Estimated by a model fitted to DFT

## calcium(111)/C40-structured niobium disilicide (0001) interface
ML-estimated r²SCAN+rVV10 results
remark: this method has passed no lab check, and failed one on pairs that react
work of separation: 2.29 J/m²

## I4/mcm Fe2B(001) on Fm-3m Ag(110)
ML-estimated r²SCAN+rVV10 results
work of separation: 2.36 J/m²

## lanthanum oxyselenide (0001) (P-3m1)/lithium oxide (111) (Fm-3m) interface
ML-estimated r²SCAN+rVV10 results
work of separation: 0.54 J/m²

## thallium(0001)/tantalum nitride (10−10) (tungsten carbide type) interface
ML-estimated r²SCAN+rVV10 results
remark: this method has passed no lab check, and failed one on pairs that react
work of separation: 1.03 J/m²

## thulium(0001) (P6_3/mmc)/niobium(110) (Im-3m) interface
ML-estimated r²SCAN+rVV10 results
work of separation: 3.25 J/m²

## chromium sulfide bromide (001) (Pmmn)/disilicon dinitride oxide (110) (Cmc2_1) interface
ML-estimated r²SCAN+rVV10 results
work of separation: 0.3 J/m²

## sodium(110)/boron nitride (0001) (layered boron nitride type) interface
ML-estimated r²SCAN+rVV10 results
remark: this method failed its lab check
work of separation: 0.19 J/m²

## ruthenium dioxide (110) (P4_2/mnm)/AlGaN2(110) (Pmc2_1) [wurtzite (10-10)] interface
ML-estimated r²SCAN+rVV10 results
remark: this method failed a lab check: work of separation
work of separation: 1.75 J/m²

## zirconium monosilicide (001) (Cmcm)/PrMg(100) (Pm-3m) interface
ML-estimated r²SCAN+rVV10 results
work of separation: 2.04 J/m²

## magnesium diboride (0001) (P6/mmm)/RbTmS2(0001) (R-3m) interface
ML-estimated r²SCAN+rVV10 results
remark: this method failed a lab check: work of separation
work of separation: 0.57 J/m²

## P63/mmc Pt2Si3(10-10) on Im-3m Ta(100)
ML-estimated r²SCAN+rVV10 results
work of separation: 4.2 J/m²

## Ru7B3(0001) (P6_3mc)/lithium arsenide (0001) (P6_3/mmc) interface
ML-estimated r²SCAN+rVV10 results
remark: this method failed a lab check: work of separation
work of separation: 2.41 J/m²

## beryllium(0001) (P6_3/mmc)/lanthanum lutetium oxide (001) (Pnma) interface
ML-estimated r²SCAN+rVV10 results
remark: this method failed a lab check: work of separation
work of separation: 1.73 J/m²

## Mo2GaC(0001) (P6_3/mmc)/aluminum(110) (Fm-3m) interface
ML-estimated r²SCAN+rVV10 results
work of separation: 4 J/m²

## Fm-3m ZrN(100) on P4/mbm RbAlF4(001)
ML-estimated r²SCAN+rVV10 results
remark: this method failed a lab check: work of separation
work of separation: 0.18 J/m²

## thallium(0001)/FeB-structured titanium monoboride (210) interface
ML-estimated r²SCAN+rVV10 results
remark: this method has passed no lab check, and failed one on pairs that react
work of separation: 1.68 J/m²

## Fm-3m Tl2PtCl6(111) on R-3m GaGeTe(0001)
ML-estimated r²SCAN+rVV10 results
work of separation: 0.3 J/m²

## tantalum(110)/Zr-terminated 211 MAX-structured zirconium tin carbide (0001) interface
ML-estimated r²SCAN+rVV10 results
remark: this method has passed no lab check, and failed one on pairs that react
work of separation: 4.09 J/m²

## I41/amd Sn(110) on Pnma BaBr2(001)
ML-estimated r²SCAN+rVV10 results
remark: this method failed a lab check: work of separation
work of separation: 0.39 J/m²

## P-6m2 WN(0001) on P-3m1 Ta2C(10-10)
ML-estimated r²SCAN+rVV10 results
work of separation: 6.81 J/m²

## TbHg(110) (Pm-3m)/zinc fluoride (110) (P4_2/mnm) interface
ML-estimated r²SCAN+rVV10 results
remark: this method failed a lab check: work of separation
work of separation: 2.02 J/m²

## Nb3Si2(100) (P4/mbm)/MgCu2(100) (Fd-3m) interface
ML-estimated r²SCAN+rVV10 results
work of separation: 3.68 J/m²

## molybdenum disilicide (101) (I4/mmm)/LaRh(010) (Cmcm) interface
ML-estimated r²SCAN+rVV10 results
work of separation: 2.84 J/m²

## calcium dialuminate (100) (C2/c)/lanthanum disilicate (001) (P2_1/c) interface
ML-estimated r²SCAN+rVV10 results
work of separation: 1.66 J/m²